Formula & Symmetry & Functional & Remark & Result \\
\hline
B$_2$Ba$_2$O$_7$S$_2$ & P2$_1$, No. 4 & ML-r2SCAN+rVV10 & without LO-TO splitting & maximum zone-center phonon frequency (no LO-TO splitting) 1535 cm⁻¹ \\
β-(In$_x$Ga$_{1-x}$)$_2$O$_3$ (x = 0.125)/β-(Al$_x$Ga$_{1-x}$)$_2$O$_3$ (x = 0.375), pseudomorphic on β-Al$_{0.5}$Ga$_{1.5}$O$_3$(010) & - & an ML model of a dielectric-dependent hybrid + SOC & this method failed a lab check & CBM of β-Al$_{0.75}$Ga$_{1.25}$O$_3$ relative to β-In$_{0.25}$Ga$_{1.75}$O$_3$ 1.07 eV \\